Estimates, from a fitted model

Columns: ML-estimated bandgap [eV]; ML-estimated Young's modulus [GPa]; ML-estimated shear modulus [GPa]; ML-estimated formation enthalpy [eV/atom]; ML-estimated volume per atom [Å³/atom]
Li2CoO2 2.6 114 45.2 -1.77 9.53
Li2SrSiS4 4.3 61 25.0 -1.60 20.3
CsPbI1.88Br1.12 2.0 18.0 7.0 -1.20 43.1
In0.7Al0.3As 1.1 80 32.2 -0.38 26.1
Ce0.94Ga0.06ErS3 1.4 93 36.9 -2.35 22.9
NdAl2IO4 4.5 113 44.7 -3.18 15.68
H3FeNF3 3.5 46.8 18.8 -1.50 9.39
La2OF4 7.0 118 43.8 -4.32 15.01
Pb2.5Hf0.5O4 2.5 70 27.8 -1.68 17.29
In3CuSiSe7 1.5 48.4 18.9 -0.59 25.5
Cs3LaSe0.7Te2.3 2.8 20.0 7.6 -1.56 46.1
Tb4N2O3 2.4 181 71 -2.99 15.26
Nd3MoO6Cl3 3.1 113 43.9 -3.03 15.67
TaO0.89N0.97K0.03 2.3 309 119 -2.06 11.29
Dy2Sr3P4S16 3.1 46.6 18.3 -1.33 23.6
Na0.5GePb1.75S3.97Se0.03 2.0 40.2 16.0 -0.59 24.6